Rough figures, taken from calculations and perturbed at random

{"compound": "HfZrO4", "space_group": "Pc", "system": "Al on Hf's site next to interstitial H, an ordered alloy", "method": "approximate hybrid DFT (HSE06)", "transition level above valence band (+1/0) [eV]": 0.48}
{"compound": "HfO2", "space_group": "Pca21", "system": "Y on Hf's site", "method": "approximate hybrid DFT (HSE06)", "remark": "the host may rearrange around Y_Hf(+1)", "transition level above valence band (+1/0) [eV]": -0.36}